Approximate values: calculated results with some random noise added.

When α-W (110) deposited on boron phosphide (110) (remark: this method failed a lab check: a barrier's change between two metals on one substrate) is treated with approximate r²SCAN+rVV10 with HSE06 band edges, the hole barrier is about 1.59 eV.
Approximate r²SCAN with HSE06 band edges puts the hole barrier for largely disordered HfPt on a-Al2O3, interfacial oxygen 7 nm⁻² (remark: a learned potential made the glass; doubtful) at 3.83 eV.
The approximate r²SCAN with HSE06 band edges number for the hole barrier of niobium carbide deposited on diamond (110) (remark: this method failed its lab check) is 0.72 eV.
Method: approximate r²SCAN with HSE06 band edges; property: hole barrier; structure: zirconium diboride deposited on silicon (110) (remark: this method failed its lab check); value: about 1.00 eV.
The approximate r²SCAN+rVV10 with HSE06 band edges data give the hole barrier for Mn3Ga (112) deposited on CaMg2Sb2 (0001) (remark: this method failed a lab check: a barrier's change between two metals on one substrate) as about 0.13 eV.
In approximate r²SCAN with HSE06 band edges, the hole barrier associated with HfSn deposited on diamond (001) (remark: this method failed its lab check) is about 1.44 eV.
Approximate r²SCAN with HSE06 band edges predicts the hole barrier for BeAu deposited on silicon (111) (remark: this method failed its lab check) to be about 0.46 eV.
In the approximate r²SCAN with HSE06 band edges description of potassium deposited on Cd2SeTe (001) (remark: this method failed a lab check: a barrier's change between two contacts on one III–V crystal; this method failed a lab check: a barrier's change between two nitrides or other such compounds on Si or Ge), the hole barrier is 1.6 eV.
The short answer is that the approximate r²SCAN+rVV10 with HSE06 band edges hole barrier for P6/mmm CoSn(0001) on P-4m2 HgCdTe2(100) [zincblende (110)] (remark: this method failed a lab check: a barrier's change between two metals on one substrate) is 0.64 eV.
The predicted hole barrier for dimolybdenum carbide (010) deposited on RuAl2 (001) (remark: this method failed a lab check: a barrier's change between two metals on one substrate), using approximate r²SCAN+rVV10 with HSE06 band edges, is about -0.5 eV.
